Surrogate-model predictions

estimated r²SCAN+rVV10 predicts that the molybdenum monocarbide (11-20) [P-6m2]/Ta2Ni (211) [I4/mcm] interface has an interfacial work of separation of 5.2 J/m2. estimated r²SCAN+rVV10 predicts that the Sr2SnS4 (100) [Ama2]/lanthanum aluminate (10-14) [R-3c] interface has an interfacial work of separation of 0.79 J/m2. estimated r²SCAN+rVV10 gives the CuAu (101)/Mo-terminated strontium molybdate(IV) (001) (cubic perovskite structure) interface (remark: this method has passed no lab check, and failed one on pairs that react) an interfacial work of separation of 1.67 J/m2. estimated r²SCAN+rVV10 predicts that the Ta5B6 (111) [Cmmm]/cobalt aluminide (100) [Pm-3m] interface has an interfacial work of separation of 5.49 J/m2. estimated r²SCAN+rVV10 gives the CuZn (110)/hafnium monosilicide (111) (FeB structure) interface (remark: this method has passed no lab check, and failed one on pairs that react) an interfacial work of separation of 2.64 J/m2. estimated r²SCAN+rVV10 gives the Zr3Si (100) [P42/n]/LaCuO3 (01-12) [R-3c] interface an interfacial work of separation of 7.97 J/m2. estimated r²SCAN+rVV10 gives the RbHoS2 (10-14) [R-3m]/germanium (110) [Fd-3m] interface an interfacial work of separation of 0.64 J/m2. estimated r²SCAN+rVV10 gives the YRh2 (110) [Fd-3m]/indium niobate (010) [P2/c] interface (remark: this method failed a lab check: work of separation) an interfacial work of separation of 2.21 J/m2. estimated r²SCAN+rVV10 predicts that the thallium (0001)/V-terminated trivanadium silicide (001) (A15 structure) interface (remark: this method has passed no lab check, and failed one on pairs that react) has an interfacial work of separation of 1.84 J/m2. estimated r²SCAN+rVV10 predicts that the zirconium monosulfide (001) [P4/nmm]/yttrium sesquicarbide (100) [I-43d] interface has an interfacial work of separation of 1.49 J/m2. estimated r²SCAN+rVV10 gives P6/mmm NbB2(0001) on Pm-3m AuZn(110) an interfacial work of separation of 3.86 J/m2. estimated r²SCAN+rVV10 predicts that Sr(111) on Si-ended RuSi(111) (caesium chloride structure) (remark: this method has passed no lab check, and failed one on pairs that react) has an interfacial work of separation of 2.65 J/m2. estimated r²SCAN+rVV10 predicts that F-43m LiAlGe(110) on Pm-3m K3OI(110) has an interfacial work of separation of 0.48 J/m2. estimated r²SCAN+rVV10 gives Os(0001) on LiTaO3(10−10) (lithium niobate structure) (remark: this method failed a lab check: a work of adhesion's change between two substrates) an interfacial work of separation of 1.41 J/m2. estimated r²SCAN+rVV10 predicts that the palladium (111) [Fm-3m]/gallium fluoride (0001) [R-3c] interface (remark: this method failed a lab check: work of separation) has an interfacial work of separation of 1.35 J/m2. estimated r²SCAN+rVV10 predicts that the Nb3Si2 (111) [P4/mbm]/titanium trialuminide (001) [I4/mmm] interface has an interfacial work of separation of 3.41 J/m2.